Crystal, Symmetry, Method, Average electron effective mass [m₀]
Sr2CdO3, P-3m1, ML-r²SCAN, 0.34